Estimated by a model fitted to DFT

m-ZrO2, defect pair of a Fe dopant on a Zr site and a Li interstitial defect
functional: ML-predicted DFT-HSE06
remark: shallow levels aren't counted
trap level Et − Ev (0/-): 2.98 eV

HfZrO4 [Pc], Mn migration by the interstitial mechanism, ordered ferroelectric, charge +1
functional: surrogate DFT-r2SCAN
migration barrier: 2.08 eV

cubic cobalt silicide CoSi2 [Fm-3m, #225], diffusion of the Ag_Si-V_Si complex, fluorite-type
functional: ML-estimated DFT-r2SCAN
migration barrier: 1.88 eV

cubic Ge [Fd-3m, #227], Sb_i diffusion, diamond-cubic, singly positive
functional: ML-DFT-r2SCAN
migration barrier: 0.98 eV